ML estimates for possibly hypothetical materials.

crystal & space group & functional & electron density-of-states effective mass [m₀] \\
\hline
NpPaSn3B3O19 & P21 & ML-DFT-r2SCAN & 19.7 \\
Sr4BiSbO6F2 & P4bm & ML-DFT-r2SCAN & 1.24 \\
Li3Zn(HfO3)(PO4) & P21 & ML-DFT-r2SCAN & 0.59 \\
W2O2(PO4)(P2O7) & P21/c & ML-r2SCAN+U & 5.9 \\